Properties predicted by machine learning for real and hypothetical materials.

non-crystalline Ge0.36Sb0.34Se0.3 by ML-r2SCAN+rVV10 (remark: a learned potential made the glass) -> formation energy 0.01 eV/atom
amorphous Hf85Mg15 oxide by ML-r2SCAN+rVV10 (remark: a learned potential made the glass) -> formation energy -3.65 eV/atom
non-crystalline Co0.42H0.3Si0.28 (density 1.573 g/cm³) by ML-r2SCAN+rVV10 (remark: a learned potential made the glass) -> formation energy 0.04 eV/atom
a-Fe0.59B0.23Ta0.18 by ML-r²SCAN (remark: a learned potential made the glass) -> formation energy -0.01 eV/atom
non-crystalline Ga0.76Si0.2Zn0.04Ox by ML-r2SCAN+rVV10 (remark: a learned potential made the glass) -> formation energy -2.19 eV/atom
non-crystalline aluminum tellurium zirconium oxynitride (Al0.46Te0.31Zr0.23O1.423N0.232) by ML-r2SCAN+rVV10 (remark: a learned potential made the glass) -> formation energy -2.45 eV/atom
non-crystalline Se0.88Hf0.12 by ML-r2SCAN+rVV10 (remark: a learned potential made the glass) -> formation energy -0.27 eV/atom
non-crystalline Se0.82Zr0.1Ag0.08 by ML-r2SCAN+rVV10 (remark: a learned potential made the glass) -> formation energy -0.17 eV/atom
non-crystalline Al0.64Ta0.23P0.13O1.86 by ML-r2SCAN+rVV10 (remark: a learned potential made the glass) -> formation energy -3.04 eV/atom
non-crystalline silicon strontium oxynitride (Si0.63Sr0.37O0.502N0.752) by ML-r2SCAN+rVV10 (remark: a learned potential made the glass) -> formation energy -1.99 eV/atom
amorphous Si33Ge11Te56 by ML-r2SCAN+rVV10 (remark: a learned potential made the glass) -> formation energy 0.04 eV/atom
amorphous Ta82Al18 oxide by ML-r2SCAN+rVV10 (remark: a learned potential made the glass) -> formation energy -3.05 eV/atom
a-W0.57Ti0.23Hf0.2 by ML-r²SCAN (remark: a learned potential made the glass) -> formation energy 0.25 eV/atom
amorphous Si33As10Se57 by ML-r2SCAN+rVV10 (remark: a learned potential made the glass) -> formation energy -0.30 eV/atom
non-crystalline Hf0.7Sr0.16Al0.14O1.77 by ML-r2SCAN+rVV10 (remark: a learned potential made the glass) -> formation energy -3.64 eV/atom
non-crystalline Ge0.52Ti0.48Ox by ML-r2SCAN+rVV10 (remark: a learned potential made the glass) -> formation energy -2.45 eV/atom
non-crystalline Sn0.57Bi0.29Zn0.14O1.71 by ML-r2SCAN+rVV10 (remark: a learned potential made the glass) -> formation energy -1.66 eV/atom
amorphous Si54Li28Mo18 oxide by ML-r2SCAN+rVV10 (remark: a learned potential made the glass) -> formation energy -2.74 eV/atom
a-Ca0.66Hf0.27Mg0.07 by ML-r²SCAN (remark: a learned potential made the glass) -> formation energy 0.22 eV/atom
non-crystalline hafnium magnesium oxynitride (Hf0.82Mg0.18O0.496N0.882) by ML-r2SCAN+rVV10 (remark: a learned potential made the glass) -> formation energy -2.34 eV/atom
amorphous Si39La32Ti17Ge12 oxide by ML-r2SCAN+rVV10 (remark: a learned potential made the glass) -> formation energy -3.17 eV/atom
amorphous Si77Cu23 oxynitride with 14% N by ML-r2SCAN+rVV10 (remark: a learned potential made the glass) -> formation energy -2.39 eV/atom
non-crystalline Te0.72As0.24Ga0.04 by ML-r2SCAN+rVV10 (remark: a learned potential made the glass) -> formation energy 0.08 eV/atom
non-crystalline Hf0.44Y0.32Si0.24O1.84 by ML-r2SCAN+rVV10 (remark: a learned potential made the glass) -> formation energy -3.60 eV/atom